## ThOS (space group P4/nmm), O vacancy
ML-DD-RSH-CAM results
remark: further charges may be stable
transition level above valence band (+1/0): 2.00 eV